Output of a DFT surrogate for real and hypothetical materials (not calculations):

| crystal | space group | theory | estimated energy gap [eV] |
|---|---|---|---|
| lithium copper indium telluride (LiCuIn₂Te₄) | P222₁ | ML-DD-r²SCANH with spin-orbit coupling | 1.38 |
| NiGe₂O₅ | Pmma | ML-HSE06 | 3.03 |
| K₄YSc₂InO₈ | R-3m | ML-DD-r²SCANH with spin-orbit coupling | 6.23 |
| Ca₃Cu₇(OH)₁₀Cl₁₀ | P2₁/m | ML-HSE06+D3 | 3.43 |
| FeCuPdRuPt₂ | Pbcm | ML-HSE06 | 0.00 |
| Nb₄AuB₂S | P-6m2 | ML-HSE06 | 0.00 |
| MgCdZn2Se4 | I4/mmm | ML-DD-RSH-CAM with spin-orbit coupling | 1.01 |
| MnZrGaAlO₆ | C2/c | ML-HSE06 | 3.58 |